These calculated values have been blurred a little, so none is exact

compound & symmetry & system & method & remark & result \\
\hline
α-quartz SiO2 & - & Cu interstitial beside C at a Si site & approximate HSE06 & C_Si–Cu_i can rearrange into a lower defect & (+1/0) level measured from the valence band maximum 4.81 eV \\
polar orthorhombic HfO2 & Pca21 & complex of Sr at a Hf site and Ta at a Hf site & approximate HSE06 & some electrons of Sr_Hf–Ta_Hf(-5) may be the host's own; Sr_Hf–Ta_Hf(-5) may not be converged; some electrons of Ta_Hf(-3) may be the host's own & reaction energy gain for Sr_Hf(-2) + Ta_Hf(-3) → Sr_Hf–Ta_Hf(-5) -0.6 eV \\
Hf0.5Zr0.5O2 in hafnia's polar orthorhombic form, with Hf and Zr in alternate (001) planes & - & W replacing a Hf atom & approximate HSE06 & - & transition level below conduction band (+2/+1) 1.63 eV \\
wurtzite AlN & - & N monovacancy and the Y-on-Al substitution side by side & approximate HSE06 & - & +3/+2 ionization level above the VBM 1.27 eV \\
wurtzite GaN & - & H interstitial as a nearest neighbour of the C-on-Ga substitution & approximate HSE06 & - & binding energy (positive if they attract) (between neutral defects) 3.76 eV \\
hafnon, HfSiO4 & - & 1NN complex of Y at a site normally held by Hf with N substituting for O & approximate HSE06 & - & binding energy (attraction positive) for N_O(-1) + Y_Hf(-1) → N_O–Y_Hf(-2) -0.58 eV \\
silicon & - & Ga_Si substitution paired with interstitial H & approximate HSE06 & - & binding energy (positive if they attract) (Fermi level at the conduction band's bottom) 0.24 eV \\
crystalline InGaZnO4, with Ga and Zn ordered in rows & - & Sn substituting for Ga as a nearest neighbour of the Hf-on-In substitution & approximate HSE06 & Hf_In–Sn_Ga(+2) can rearrange into a lower defect & binding energy (positive if they attract) (Hf_In(+1) + Sn_Ga(+1) → Hf_In–Sn_Ga(+2)) 0 eV \\